Surrogate-model predictions

Formula & System & Functional & Neutral binding energy [eV] \\
\hline
monoclinic HfO2 & P_Hf-Sr_Hf complex & ML-predicted HSE06 & 4.25 \\